ML-r²SCAN+rVV10 predicts that glassy Si0.5Hf0.5Ox (remark: a learned potential made the glass) has an elastic modulus of 90 GPa.

ML-r²SCAN+rVV10 predicts that glassy Sn0.69W0.21La0.1O2.16 (remark: a learned potential made the glass) has an elastic modulus of 98 GPa.

ML-r²SCAN+rVV10 gives glassy Zn0.61Ga0.21Hf0.18O1.28 (remark: a learned potential made the glass) an elastic modulus of 103 GPa.

ML-r²SCAN+rVV10 gives glassy Ge0.42Al0.37La0.21O1.71 (remark: a learned potential made the glass) an elastic modulus of 90 GPa.

ML-r²SCAN+rVV10 predicts that glassy Se0.69Sb0.16Ge0.15 (remark: a learned potential made the glass) has an elastic modulus of 15.8 GPa.

ML-r²SCAN+rVV10 gives glassy S0.7Se0.17In0.13 (remark: a learned potential made the glass) an elastic modulus of 15.9 GPa.

ML-r²SCAN+rVV10 predicts that amorphous Ge38As12Te22Se28 (remark: a learned potential made the glass) has an elastic modulus of 25.6 GPa.

ML-r²SCAN+rVV10 predicts that glassy Ta0.84Te0.16Ox (remark: a learned potential made the glass) has an elastic modulus of 84 GPa.

ML-r²SCAN+rVV10 predicts that glassy Si0.67Te0.2Ge0.13 (remark: a learned potential made the glass) has an elastic modulus of 67 GPa.

ML-r²SCAN+rVV10 gives amorphous Ta47La35Al18 oxide (remark: a learned potential made the glass) an elastic modulus of 92 GPa.

ML-r²SCAN+rVV10 gives glassy Nb0.76Te0.24Ox (remark: a learned potential made the glass) an elastic modulus of 63 GPa.

ML-r²SCAN+rVV10 gives glassy silicon aluminum oxynitride (Si0.77Al0.23O0.79N0.73) (remark: a learned potential made the glass) an elastic modulus of 167 GPa.

ML-r²SCAN+rVV10 gives melt-quenched amorphous W0.72Ge0.18As0.1 (remark: a learned potential made the glass) an elastic modulus of 169 GPa.

ML-r²SCAN+rVV10 gives glassy hafnium lanthanum silicon oxynitride (Hf0.77La0.19Si0.04O0.894N0.674) (remark: a learned potential made the glass) an elastic modulus of 137 GPa.

ML-r²SCAN+rVV10 gives glassy Ga0.58Sn0.21Al0.21O1.6 (remark: a learned potential made the glass) an elastic modulus of 132 GPa.

ML-r²SCAN+rVV10 predicts that glassy Te0.33Ge0.23Al0.22Se0.22 (remark: a learned potential made the glass) has an elastic modulus of 31.1 GPa.

ML-r²SCAN+rVV10 predicts that amorphous P58Si22In12Ga8 oxide (remark: a learned potential made the glass) has an elastic modulus of 56 GPa.

ML-r²SCAN+rVV10 gives amorphous Hf52Sb39Ta9 oxide (remark: a learned potential made the glass) an elastic modulus of 111 GPa.

ML-r²SCAN+rVV10 gives glassy hafnium lanthanum oxynitride (Hf0.87La0.13O1.407N0.352) (remark: a learned potential made the glass) an elastic modulus of 142 GPa.

ML-r²SCAN+rVV10 gives glassy Se0.62Ge0.2S0.11In0.07 (remark: a learned potential made the glass) an elastic modulus of 15.9 GPa.

ML-r²SCAN predicts that melt-quenched amorphous Ti0.58Ni0.42 (remark: a learned potential made the glass; the modulus is about 15% above a fully relaxed glass's) has an elastic modulus of 105 GPa.

ML-r²SCAN+rVV10 gives glassy Si0.5B0.36Al0.14O1.75 (remark: a learned potential made the glass) an elastic modulus of 51.5 GPa.

ML-r²SCAN+rVV10 gives glassy Si0.52Pb0.35Sr0.13O1.52 (remark: a learned potential made the glass) an elastic modulus of 46.0 GPa.

ML-r²SCAN+rVV10 predicts that glassy S0.51As0.34Se0.15 (remark: a learned potential made the glass) has an elastic modulus of 13.8 GPa.